Machine-learning estimates for real and hypothetical materials:

We ran ML-DFT (r2SCAN) on AlO5ScTi (No. 65) and found that its K_0 is 197 GPa. We ran ML-r²SCAN+rVV10 on a-Si-Ge-P-O (cation ratio Si:Ge:P = 64:23:13) (remark: a learned potential made the glass) and found that its mass per unit volume is 2.62 g/cm3. When BClCrO4 (No. 12) is calculated with ML-DFT (r2SCAN), the hole effective mass is 3.8 m₀. When CsKO15Pb2Sn6 (No. 8) is calculated with ML-r²SCANh, the ε(0) is 16.6. When SrGeV2O8 (C2/c) is calculated with ML-hybrid DFT (HSE06), the high-frequency dielectric constant is 3.47. When CrGeSe3 (No. 148) is calculated with ML-r²SCAN+rVV10 and PBEsol+U, the high-frequency dielectric constant is 11.2. We ran ML-hybrid DFT (HSE06) on F6SrZr (No. 225) and found that its estimated band gap E_g is 9.27 eV. When a (13-3)-oriented surface of Rb3S12Sc8 (No. 12) is calculated with ML-r²SCAN+rVV10, the electron work function is 2.82 eV. When the Pr0.5Si0.5O1.07N0.46–GaN interface is calculated with ML-r²SCAN with hybrid band edges (remark: a learned potential made the glass; this method failed a lab check; 4f levels left out), the band offset CBM(insulator) − CBM(semiconductor) is 1.95 eV. When the Al0.25Ga0.75N/Mg0.1875Zn0.8125O heterojunction, coherently strained to (10−10)-oriented ZnO is calculated with ML-HSE06+SOC (remark: this method failed a lab check), the band offset CBM(second layer) − CBM(first layer) is -0.32 eV. We ran ML-HSE06+SOC on the Al0.1875Ga0.8125Sb/In0.625Al0.0625Ga0.3125As heterojunction, coherently strained to (001)-oriented In0.75Al0.25As (remark: this method failed a lab check) and found that its band offset VBM(first layer) − VBM(second layer) is 0.65 eV. We ran ML-r²SCAN+U, with HSE06's ε∞ on Ac3Fe4O12Sm (No. 6) and found that its ε(0) is 30.4.